Formula; Theory; Remark; E [GPa]
a-Zr₀.₅₂Lu₀.₂₁La₀.₁₉Hf₀.₀₈O₁.₈; ML-r²SCAN+rVV10; a learned potential made the glass; 120
a-Hf₀.₇₂Si₀.₁₉Y₀.₀₉O₁.₉₆; ML-r²SCAN+rVV10; a learned potential made the glass; 129
a-Te₀.₅₇Sb₀.₂₆As₀.₁₇; ML-r²SCAN+rVV10; a learned potential made the glass; 20.8
amorphous Co48Mg37Zr15 oxide; ML-r²SCAN+rVV10; a learned potential made the glass; 116
a-Hf₀.₇₂Si₀.₁₁Lu₀.₀₉Ta₀.₀₈O₂; ML-r²SCAN+rVV10; a learned potential made the glass; 132
a-Ba₀.₅₂Pb₀.₂₉Si₀.₁₉O₁.₁₉; ML-r²SCAN+rVV10; a learned potential made the glass; 36.1
a-La₀.₆₄B₀.₂₁H₀.₀₉O₀.₀₆ (density 2.140 g/cm³); ML-r²SCAN+rVV10; a learned potential made the glass; 41.5
amorphous B57Nb43 oxide; ML-r²SCAN+rVV10; a learned potential made the glass; 50.8